Properties predicted by machine learning for real and hypothetical materials (not calculations):

Calculations on amorphous Ge41As14Sb6Se39 with ML-r2SCAN with HSE06's shift (remark: a learned potential made the glass; this method failed a lab check) yield a predicted Tauc bandgap Eg of 0.72 eV.
With ML-r2SCAN with HSE06's shift, we obtain for amorphous AlYOxNy (Al:Y = 74:26, O:N = 75:25) (remark: a learned potential made the glass; this method failed a lab check) a predicted Tauc bandgap Eg of 4.53 eV.
Calculations on amorphous Hf0.55Al0.23La0.22O1.775 with ML-r2SCAN with HSE06's shift (remark: a learned potential made the glass; this method failed a lab check) yield a predicted Tauc bandgap Eg of 5.63 eV.
With ML-r2SCAN with HSE06's shift, we obtain for amorphous Ta0.52Zr0.33La0.1Si0.05O2.21 (remark: a learned potential made the glass; this method failed a lab check) a predicted Tauc bandgap Eg of 4.86 eV.
Calculations on amorphous Al76Cr24 oxynitride with 71% N with ML-r2SCAN with HSE06's shift (remark: a learned potential made the glass; this method failed a lab check) yield a predicted Tauc bandgap Eg of 3.23 eV.
With ML-r2SCAN with HSE06's shift, we obtain for melt-quenched amorphous Si41As37Sb22 (at.%) (remark: a learned potential made the glass; this method failed a lab check) a predicted Tauc bandgap Eg of 0.72 eV.
Calculations on amorphous Zn0.41Si0.31In0.18W0.1O1.6 with ML-r2SCAN with HSE06's shift (remark: a learned potential made the glass; this method failed a lab check) yield a predicted Tauc bandgap Eg of 3.93 eV.
With ML-r2SCAN with HSE06's shift, we obtain for amorphous Al0.44Ti0.39Si0.13La0.04O1.76 (remark: a learned potential made the glass; this method failed a lab check) a predicted Tauc bandgap Eg of 4.34 eV.
Calculations on amorphous As64Ge11Se25 with ML-r2SCAN with HSE06's shift (remark: a learned potential made the glass; this method failed a lab check) yield a predicted Tauc bandgap Eg of 1.02 eV.
Calculations on amorphous Ta75Zr13Co7Ti5 oxide with ML-r2SCAN with HSE06's shift (remark: a learned potential made the glass; this method failed a lab check) yield a predicted Tauc bandgap Eg of 4.54 eV.
Calculations on amorphous Nb0.64La0.36O2.14 with ML-r2SCAN with HSE06's shift (remark: a learned potential made the glass; this method failed a lab check) yield a predicted Tauc bandgap Eg of 4.48 eV.
Calculations on amorphous SiMgOxNy (Si:Mg = 63:37, O:N = 52:48) with ML-r2SCAN with HSE06's shift (remark: a learned potential made the glass; this method failed a lab check) yield a predicted Tauc bandgap Eg of 4.96 eV.
With ML-r2SCAN with HSE06's shift, we obtain for amorphous Hf0.42Nb0.3La0.23Mg0.05O1.985 (remark: a learned potential made the glass; this method failed a lab check) a predicted Tauc bandgap Eg of 4.55 eV.
With ML-r2SCAN with HSE06's shift, we obtain for amorphous Ge0.34Sb0.26Te0.04S0.36 (remark: a learned potential made the glass; this method failed a lab check) a predicted Tauc bandgap Eg of 0.58 eV.
With ML-r2SCAN with HSE06's shift, we obtain for amorphous SiAlPbBOxNy (Si:Al:Pb:B = 52:32:12:4, O:N = 72:28) (remark: a learned potential made the glass; this method failed a lab check) a predicted Tauc bandgap Eg of 4.44 eV.
Calculations on amorphous Hf37Zr32Al31 oxide with ML-r2SCAN with HSE06's shift (remark: a learned potential made the glass; this method failed a lab check) yield a predicted Tauc bandgap Eg of 5.38 eV.
With ML-r2SCAN with HSE06's shift, we obtain for amorphous In0.09Ge0.28Sb0.15Se0.48 (remark: a learned potential made the glass; this method failed a lab check) a predicted Tauc bandgap Eg of 0.70 eV.
With ML-r2SCAN with HSE06's shift, we obtain for amorphous Si53Ni26Hf15Mg6 oxide (remark: a learned potential made the glass; this method failed a lab check) a predicted Tauc bandgap Eg of 5.38 eV.
With ML-r2SCAN with HSE06's shift, we obtain for amorphous Si0.65B0.19Al0.16O1.825 (remark: a learned potential made the glass; this method failed a lab check) a predicted Tauc bandgap Eg of 7.37 eV.
With ML-r2SCAN with HSE06's shift, we obtain for amorphous La39Al35Hf26 oxide (remark: a learned potential made the glass; this method failed a lab check) a predicted Tauc bandgap Eg of 5.67 eV.
Calculations on amorphous LaZrOxNy (La:Zr = 68:32, O:N = 54:46) with ML-r2SCAN with HSE06's shift (remark: a learned potential made the glass; this method failed a lab check) yield a predicted Tauc bandgap Eg of 2.91 eV.
Calculations on amorphous B0.81Ta0.15Nb0.04O1.69 with ML-r2SCAN with HSE06's shift (remark: a learned potential made the glass; this method failed a lab check) yield a predicted Tauc bandgap Eg of 5.10 eV.
Calculations on amorphous Nb0.85Zr0.15O2.425 with ML-r2SCAN with HSE06's shift (remark: a learned potential made the glass; this method failed a lab check) yield a predicted Tauc bandgap Eg of 4.18 eV.
Calculations on amorphous Si0.95Sb0.05 with ML-r2SCAN with HSE06's shift (remark: a learned potential made the glass; this method failed a lab check) yield a predicted Tauc bandgap Eg of 1.29 eV.
With ML-r2SCAN with HSE06's shift, we obtain for amorphous Zr0.48Al0.26Hf0.2Sc0.06O1.84 (remark: a learned potential made the glass; this method failed a lab check) a predicted Tauc bandgap Eg of 5.30 eV.
With ML-r2SCAN with HSE06's shift, we obtain for amorphous Hf49La32Au12Si7 oxide (remark: a learned potential made the glass; this method failed a lab check) a predicted Tauc bandgap Eg of 4.33 eV.
With ML-r2SCAN with HSE06's shift, we obtain for amorphous Ge59In21Zn20 oxide (remark: a learned potential made the glass; this method failed a lab check) a predicted Tauc bandgap Eg of 3.22 eV.
Calculations on amorphous Ta0.11Ge0.11Te0.71S0.07 with ML-r2SCAN with HSE06's shift (remark: a learned potential made the glass; this method failed a lab check) yield a predicted Tauc bandgap Eg of 0.74 eV.
With ML-r2SCAN with HSE06's shift, we obtain for amorphous Al0.67Ga0.04Ge0.29 (remark: a learned potential made the glass; this method failed a lab check) a predicted Tauc bandgap Eg of 1.59 eV.
With ML-r2SCAN with HSE06's shift, we obtain for amorphous Hf0.21Sr0.08Se0.71 (remark: a learned potential made the glass; this method failed a lab check) a predicted Tauc bandgap Eg of 2.05 eV.
With ML-r2SCAN with HSE06's shift, we obtain for amorphous Sr0.66Al0.34O1.17 (remark: a learned potential made the glass; this method failed a lab check) a predicted Tauc bandgap Eg of 4.48 eV.
With ML-r2SCAN with HSE06's shift, we obtain for amorphous Hf0.41Y0.36Ta0.23O1.935 (remark: a learned potential made the glass; this method failed a lab check) a predicted Tauc bandgap Eg of 5.07 eV.